{"compound": "a-Fe0.55Co0.33Nb0.12", "method": "ML-r²SCAN", "remark": "a learned potential made the glass; the modulus is about 15% above a fully relaxed glass's", "Young's modulus [GPa]": 153}
{"compound": "amorphous Ni38Pt38Al24", "method": "ML-r²SCAN", "remark": "a learned potential made the glass; the modulus is about 15% above a fully relaxed glass's", "Young's modulus [GPa]": 121}
{"compound": "melt-quenched amorphous silicon-nitrogen-hydrogen (77 at.% Si, 9 at.% N and 14 at.% H, mass density 2.137 g cm⁻³)", "method": "ML-r2SCAN+rVV10", "remark": "a learned potential made the glass", "Young's modulus [GPa]": 95}
{"compound": "melt-quenched amorphous In0.77Mg0.23O1.38", "method": "ML-r2SCAN+rVV10", "remark": "a learned potential made the glass", "Young's modulus [GPa]": 113}
{"compound": "amorphous Zn52Ga28Se20 oxide", "method": "ML-r2SCAN+rVV10", "remark": "a learned potential made the glass", "Young's modulus [GPa]": 80}
{"compound": "melt-quenched amorphous In0.23Fe0.13Ge0.43Te0.21", "method": "ML-r2SCAN+rVV10", "remark": "a learned potential made the glass", "Young's modulus [GPa]": 48.4}
{"compound": "amorphous Fe62Te38 oxynitride with 9% N", "method": "ML-r2SCAN+rVV10", "remark": "a learned potential made the glass", "Young's modulus [GPa]": 65}
{"compound": "amorphous B58W32Y10 oxide", "method": "ML-r2SCAN+rVV10", "remark": "a learned potential made the glass", "Young's modulus [GPa]": 38.6}
{"compound": "melt-quenched amorphous In0.6Sn0.24W0.16O1.86", "method": "ML-r2SCAN+rVV10", "remark": "a learned potential made the glass", "Young's modulus [GPa]": 100}
{"compound": "melt-quenched amorphous Bi0.28Si0.37Se0.35", "method": "ML-r2SCAN+rVV10", "remark": "a learned potential made the glass", "Young's modulus [GPa]": 30.1}
{"compound": "melt-quenched amorphous Zr0.33B0.21P0.46", "method": "ML-r²SCAN", "remark": "a learned potential made the glass; the modulus is about 15% above a fully relaxed glass's", "Young's modulus [GPa]": 125}
{"compound": "melt-quenched amorphous silicon phosphorus indium oxynitride (P/(Si+P+In) = 0.27, In/(Si+P+In) = 0.21, N/(N+O) = 0.53)", "method": "ML-r2SCAN+rVV10", "remark": "a learned potential made the glass", "Young's modulus [GPa]": 131}
{"compound": "melt-quenched amorphous Pb0.55C0.1O0.35 (mass density 2.203 g cm⁻³)", "method": "ML-r2SCAN+rVV10", "remark": "a learned potential made the glass", "Young's modulus [GPa]": 40.4}
{"compound": "melt-quenched amorphous silicon-carbon-nitrogen-hydrogen (59 at.% Si, 22 at.% C, 15 at.% N and 4 at.% H, mass density 2.424 g cm⁻³)", "method": "ML-r2SCAN+rVV10", "remark": "a learned potential made the glass", "Young's modulus [GPa]": 159}
{"compound": "melt-quenched amorphous Si-N (45 at.% N, balance Si, mass density 2.800 g cm⁻³)", "method": "ML-r2SCAN+rVV10", "remark": "a learned potential made the glass", "Young's modulus [GPa]": 208}
{"compound": "melt-quenched amorphous hafnium zirconium oxynitride (Zr/(Hf+Zr) = 0.21, N/(N+O) = 0.41)", "method": "ML-r2SCAN+rVV10", "remark": "a learned potential made the glass", "Young's modulus [GPa]": 162}
{"compound": "amorphous Ni66Ti19Ge15 oxide", "method": "ML-r2SCAN+rVV10", "remark": "a learned potential made the glass", "Young's modulus [GPa]": 104}
{"compound": "amorphous B68Ge19Si13 oxide", "method": "ML-r2SCAN+rVV10", "remark": "a learned potential made the glass", "Young's modulus [GPa]": 31.6}
{"compound": "melt-quenched amorphous La0.42Zr0.38Hf0.2O1.79", "method": "ML-r2SCAN+rVV10", "remark": "a learned potential made the glass", "Young's modulus [GPa]": 109}
{"compound": "melt-quenched amorphous Ge0.31As0.27Te0.11Se0.31", "method": "ML-r2SCAN+rVV10", "remark": "a learned potential made the glass", "Young's modulus [GPa]": 26.3}
{"compound": "amorphous Si43Sr34Ti23 oxide", "method": "ML-r2SCAN+rVV10", "remark": "a learned potential made the glass", "Young's modulus [GPa]": 68}
{"compound": "amorphous B50N25C18H7 at 2.965 g/cm³", "method": "ML-r2SCAN+rVV10", "remark": "a learned potential made the glass", "Young's modulus [GPa]": 524}
{"compound": "melt-quenched amorphous Zn0.54In0.28Hf0.1Al0.08O1.28", "method": "ML-r2SCAN+rVV10", "remark": "a learned potential made the glass", "Young's modulus [GPa]": 105}
{"compound": "amorphous Mg38La35Hf27 oxynitride with 73% N", "method": "ML-r2SCAN+rVV10", "remark": "a learned potential made the glass", "Young's modulus [GPa]": 99}